Q: What does ML-r2SCAN meta-GGA give for V3SiSb [No. 63]?
A: The direction-averaged coefficient of linear thermal expansion (CLTE) at 300 K is 10.5 ×10⁻⁶ K⁻¹.

Task: estimate the ML-r²SCAN, quasi-harmonic to first order result for RbBa3LiO4 [Pnma].
Answer: r²SCAN orientation-averaged coefficient of linear thermal expansion at 300 K 18.6 ×10⁻⁶ K⁻¹

Q: What does ML-r2SCAN meta-GGA give for PbFePa2O8 [No. 82]?
A: The direction-averaged coefficient of linear thermal expansion (CLTE) at 300 K is 8.8 ×10⁻⁶ K⁻¹.

Task: estimate the ML-r²SCAN, quasi-harmonic to first order result for Eu5Ge3 [No. 140].
Answer: r²SCAN orientation-averaged coefficient of linear thermal expansion at 300 K 15.3 ×10⁻⁶ K⁻¹

Q: What does ML-r²SCAN, quasi-harmonic to first order give for post-perovskite CaPtO3?
A: The r²SCAN orientation-averaged coefficient of linear thermal expansion at 300 K is 7.5 ×10⁻⁶ K⁻¹.

Q: What does ML-r²SCAN+rVV10, quasi-harmonic to first order give for CsLi2TlTiO4 [No. 46]?
A: The r²SCAN orientation-averaged coefficient of linear thermal expansion at 300 K is 16.7 ×10⁻⁶ K⁻¹.

Task: estimate the ML-r2SCAN meta-GGA result for FeAl3Si2 [No. 108].
Answer: direction-averaged coefficient of linear thermal expansion (CLTE) at 300 K 10.4 ×10⁻⁶ K⁻¹

Task: estimate the ML-r²SCAN, quasi-harmonic to first order result for Hf2Ga5PtB [No. 107].
Answer: r²SCAN orientation-averaged coefficient of linear thermal expansion at 300 K 11.6 ×10⁻⁶ K⁻¹